{"formula": "I5 Sb1 Sr5", "sg": "C2/m", "case": "neutral V_I, I-rich", "xc": "ML-r2SCAN+rVV10", "defect formation energy [eV]": 3.59}
{"formula": "Be3 Se4 Zn1", "sg": "I-42m", "case": "neutral V_Se, Se-rich", "xc": "ML-DFT-r2SCAN", "defect formation energy [eV]": 4.21}
{"formula": "Ca1 Ga3 La3 Ni1", "sg": "P-3m1", "case": "neutral V_La, La-rich", "xc": "ML-r2SCAN+rVV10", "defect formation energy [eV]": 2.15}
{"formula": "Cs1 Cu1 P1 Se1 Te2", "sg": "P21/c", "case": "neutral V_P, P-rich", "xc": "ML-r2SCAN+rVV10", "defect formation energy [eV]": 1.56}
{"formula": "Al", "sg": "R-3m", "case": "neutral V_Al, Al-rich", "xc": "ML-DFT-r2SCAN", "defect formation energy [eV]": 0.76}
{"formula": "B2 C1 Co2 Pr1", "sg": "I4/mmm", "case": "neutral V_C, C-rich", "xc": "ML-DFT-r2SCAN", "defect formation energy [eV]": 0.69}
{"formula": "TiPdSi", "sg": "Pnma", "case": "neutral Ti vacancy, Ti-rich", "xc": "ML-DFT-r2SCAN", "defect formation energy [eV]": 3.41}
{"formula": "Ag3 Hg1 O12 Ru4", "sg": "R3m", "case": "neutral V_Ag, Ag-rich", "xc": "ML-DFT-r2SCAN", "defect formation energy [eV]": 0.68}
{"formula": "Ba1 Li6 Mg1 Se18 Sn2 V9", "sg": "P3m1", "case": "neutral v_Mg, Mg-rich", "xc": "ML-DFT-r2SCAN", "defect formation energy [eV]": 2.32}
{"formula": "Al3 Au1 Ni4", "sg": "Pmmm", "case": "neutral V_Al, Al-rich", "xc": "ML-DFT-r2SCAN", "defect formation energy [eV]": 2.32}
{"formula": "Sn1 Sr2", "sg": "Pnma", "case": "neutral V_Sn, Sn-rich", "xc": "ML-DFT-r2SCAN", "defect formation energy [eV]": 3.06}
{"formula": "Ca1 Co1 Hf2 Ni2 Si1", "sg": "P4/mmm", "case": "neutral V_Si, Si-rich", "xc": "ML-DFT-r2SCAN", "defect formation energy [eV]": 3.75}
{"formula": "Sr2NiWO6", "sg": "P-1", "case": "neutral O vacancy, O-rich", "xc": "ML-r2SCAN+U", "defect formation energy [eV]": 5.69}
{"formula": "orthorhombic Nd2TiO5", "case": "neutral V_Ti, Ti-rich", "xc": "ML-DFT-r2SCAN", "defect formation energy [eV]": 13.99}
{"formula": "In1 Na1 Se2", "sg": "I-42d", "case": "neutral V_Se, Se-rich", "xc": "ML-HSE06+D3", "defect formation energy [eV]": 2.44}
{"formula": "Mg9Np3Cu3Se12S5", "sg": "Pmn21", "case": "neutral Mg vacancy, Mg-rich", "xc": "ML-DFT-r2SCAN", "defect formation energy [eV]": 3.69}
{"formula": "Ga1 In1 Ni1", "sg": "P63/mmc", "case": "neutral V_Ga, Ga-rich", "xc": "ML-DFT-r2SCAN", "defect formation energy [eV]": 0.95}
{"formula": "Co8 Ga1 Zr3", "sg": "R3m", "case": "neutral V_Ga, Ga-rich", "xc": "ML-DFT-r2SCAN", "defect formation energy [eV]": 1.98}
{"formula": "B4 Co4 Er1", "sg": "P42/nmc", "case": "neutral V_B, B-rich", "xc": "ML-DFT-r2SCAN", "defect formation energy [eV]": 1.50}
{"formula": "Se4 Ta3", "sg": "P63/m", "case": "neutral V_Ta, Ta-rich", "xc": "ML-DFT-r2SCAN", "defect formation energy [eV]": 1.38}
{"formula": "Ru3 Si2 Te1", "sg": "P4/mmm", "case": "neutral V_Te, Te-rich", "xc": "ML-DFT-r2SCAN", "defect formation energy [eV]": 1.58}
{"formula": "Ge2 Ni1 Zr2", "sg": "C2/m", "case": "neutral V_Ni, Ni-rich", "xc": "ML-DFT-r2SCAN", "defect formation energy [eV]": 1.35}
{"formula": "B1 Cu1 Mg2 S4", "sg": "Pmn21", "case": "neutral V_B, B-rich", "xc": "ML-r2SCAN+rVV10", "defect formation energy [eV]": 3.48}
{"formula": "O3 Zn1 Zr1", "sg": "C2/c", "case": "neutral V_O, O-rich", "xc": "ML-DFT-r2SCAN", "defect formation energy [eV]": 5.11}